ML estimates for known or invented materials

Crystal, Symmetry, Functional, Formation energy [eV/atom]
YMnO₅B, P2₁2₁2₁, ML-r²SCAN+U, -2.84
Cs₄RbK₃Cl₈ (cesium rubidium potassium chloride), R3̄m, ML-r²SCAN+rVV10, -2.28